Surrogate-model predictions

According to ML-estimated HSE06, the B_Zr-In_Zr pair in monoclinic ZrO2 has a charge-conserving binding energy for B_Zr(+1) + In_Zr(0) → B_Zr–In_Zr(+1) of 1.26 eV.
According to surrogate HSE06, the 1NN complex of Hf occupying one Ge site with the Sn-on-Ge substitution in α-quartz GeO2 (P3121) (remark: shallow levels aren't counted) has a +1/0 level, VBM-referenced of 0.44 eV.
At the estimated HSE06 level, the Al_Ga-Mo_Ga complex in monoclinic Ga2O3 shows a complex binding energy for total charge +2 of -0.04 eV.
At the estimated HSE06 level, substitutional As on the C sublattice diffusing with a C vacancy in the +1 charge state in SiC (P63mc) (4H) shows a migration enthalpy of 5 eV.
According to ML-HSE06, C on Hf's site next to interstitial Cu in monoclinic HfO2 has a pair binding energy at total charge +3 of 1.49 eV.
At the estimated r2SCAN level, Ca_Ta with a neighbouring V_Ta in TaN (WC-type) shows a hopping barrier for long-range diffusion of 3.86 eV.
According to surrogate HSE06, the 1NN complex of Mo at a site normally held by Al with substitutional Be on the Al site in θ-Al2O3 (remark: shallow levels aren't counted) has a 0/-1 thermodynamic level (from VBM) of 4.28 eV.
According to ML-estimated HSE06, the Lu_Zr-Sc_Zr complex in Hf0.5Zr0.5O2 in hafnia's polar orthorhombic form, with Hf and Zr in alternate (001) planes has a binding energy (positive if they attract) (Lu_Zr(0) + Sc_Zr(0) → Lu_Zr–Sc_Zr(0)) of 0.85 eV.
According to ML-estimated HSE06, Na in place of one Ga atom beside Ca in place of one In atom in InGaZnO4 (P2/m) (an ordered alloy) (remark: shallow levels aren't counted) has a transition level for +1/0 relative to the VBM of 0.22 eV.
At the surrogate HSE06 level, the Ca-on-Ga substitution and La at a site normally held by Ga side by side in wurtzite GaN (P63mc) shows an equilibrium binding energy at the valence band's top of 0.23 eV.
At the ML-estimated r2SCAN level, interstitial Zr [+4] in GaAs (zinc-blende) shows an energy barrier for diffusion (excluding formation) of 2.28 eV.
According to surrogate HSE06, interstitial Cr next to interstitial H in c-Si has a pair binding energy (Cr_i(+1) + H_i(0) → Cr_i–H_i(+1)) of 1.21 eV.
At the ML-predicted HSE06 level, a nearest-neighbor pair of a V_Si vacancy and a B atom occupying a Si site in β-Si3N4 shows a reaction energy gain for B_Si(0) + v_Si(0) → B_Si–v_Si(0) of 1.29 eV.
At the ML-estimated HSE06 level, aluminum substituting for magnesium next to a barium atom occupying a magnesium site in rock-salt MgO (remark: shallow levels aren't counted) shows a location of ε(+2/+1) above the valence band edge of 0.29 eV.
At the ML-r2SCAN level, interstitial Zr, q = +4 in SnO (P4/nmm) (tetragonal) shows a kinetic barrier to long-range diffusion of 1.26 eV.
According to estimated HSE06, the Ti_La-V_Al pair in rhombohedral LaAlO3 has an energy gain upon Ti_La(+1) + v_Al(+1) → Ti_La–v_Al(+2) of 0.59 eV.